# A fitted model's guesses for materials that may not exist

Q: What does ML-r²SCAN give for Sr3Al2S2 in C2/m?
A: The interband imaginary permittivity ε″ at 0.5 eV is 11.0.

Q: What does ML-r²SCAN give for Fr₂O₂H₂SeCl₄ in R3?
A: The energy distance from the lowest conduction band to the next is 0.31 eV.